# Neural-network predictions (not simulated directly)

Ce2Al8Cu3(102) slab in P-4 by ML-RPBE -> adsorption energy of H by RPBE -0.4 eV
Ni2Cu3 in Cmce, (010) surface by ML-r²SCAN -> adsorption energy of Cl by r2SCAN -1.4 eV
OB2(0001) slab in P6/mmm by an ML model of the study of adsorption in HSE06 (starting from r2SCAN's structures) -> adsorption energy of H by HSE06 -0.5 eV
GeIrO4(010) slab in Cmmm by ML-RPBE -> adsorption energy of OH by RPBE 1.2 eV
Na3Sr2VO6(103) slab in Fddd by ML-RPBE -> adsorption energy of O by RPBE 1.9 eV
RhPdPt4(101) slab in Fddd by an ML model of the study of adsorption in HSE06 (starting from r2SCAN's structures) -> adsorption energy of HCOO by HSE06 -1.0 eV
Sr9Ca3Nb8O29(0001) slab in P6_3/mmc by ML-r²SCAN -> adsorption energy of S by r2SCAN -1.0 eV
Se in P3121, (10-10) surface by an ML model of the study of adsorption in HSE06 (starting from r2SCAN's structures) -> adsorption energy of H by HSE06 0.7 eV
CoRh12Pt3(001) slab in Immm by ML-RPBE -> adsorption energy of H by RPBE -0.4 eV
Ta14NbRu(100) slab in Cmmm by ML-RPBE -> adsorption energy of H by RPBE -0.9 eV
TaNb2Sn(122) slab in Ama2 by ML-RPBE -> adsorption energy of H by RPBE -1.0 eV
MoB2N in P42/mbc, (001) surface by an ML model of the study of adsorption in HSE06+D4 (starting from r2SCAN's structures) -> adsorption energy of CO by HSE06+D4 -1.3 eV